| compound | symmetry | system | functional | remark | result |
|---|---|---|---|---|---|
| tetragonal K4AlSn2PO12 | I-4, tetragonal | - | ML-r²SCAN | - | mean electron mass 0.59 m_e |
| orthorhombic YRePd | Pbcm, orthorhombic | - | ML-r2SCAN, quasi-harmonic to first order | - | mean linear thermal expansion at 300 K by r2SCAN 8.2 10⁻⁶/K |
| a-Sc0.7P0.3S1.8 deposited on 4H-SiC | - | - | ML-r2SCAN with hybrid band edges | a learned potential made the glass; this method failed a lab check | electron barrier 0.74 eV |
| tetragonal ScAs3Te4 | I4/mmm, tetragonal | - | ML-r2SCAN+rVV10 | - | estimated band gap 0.00 eV |
| K3TaO4 | Fmm2 | (021) surface | ML-r²SCAN | - | surface energy 0.35 J/m2 |
| a-Nb22.7Ti4.4Zr2.4O70.5 | - | - | ML-r²SCAN | a learned potential made the glass | static dielectric constant 24.9 |
| In0.25Ga0.75P0.1875Sb0.8125/In0.9375Ga0.0625P0.3125Sb0.6875 on In0.875Al0.125As(001) | - | - | ML-HSE06 + SOC | this method failed a lab check | hole barrier from the first layer into the second -0.08 eV |
| (01-15)-oriented rhombohedral LiGd3S4 surface | R-3m, rhombohedral | - | ML-r2SCAN+rVV10 | - | work function 2.70 eV |
| Zr(0001)/WSSe monolayer (Se side down) junction | - | - | ML-r2SCAN+rVV10 with HSE06 band edges | this method failed a lab check | electron barrier 0.73 eV |
| (100)-oriented cubic Pd2TiPb surface | Fm-3m, cubic | - | ML-r²SCAN | - | surface energy 1.28 J/m2 |
| Tm3Ga5O12 | Pmna | O vacancy | ML-DD-RSH-CAM | further charges may be stable; 4f levels left out | transition level above valence band (0/-1) 6.54 eV |
| amorphous Si88Ni12 oxynitride with 50% N | - | - | ML-r²SCAN | a learned potential made the glass | static dielectric constant 6.77 |
| K(110) bonded to CaZrO3(001) | - | - | ML-r2SCAN+rVV10 with HSE06 band edges | - | electron barrier 0.84 eV |
| cubic Gd2O3(110)/β-SiB3(110) interface, lattice match 2 | - | - | ML-r2SCAN+rVV10 | this method failed a lab check | work of separation 2.38 J/m² |
| monoclinic NaUMnIn3Br10 | P2_1/c, monoclinic | - | ML-r2SCAN+U+rVV10 | - | hole mass 7.4 m_e |
| (110)-oriented orthorhombic ordered Mg0.5Zn0.5Se surface | Pna2_1, orthorhombic | - | ML-r²SCAN | - | ionization energy 6.30 eV |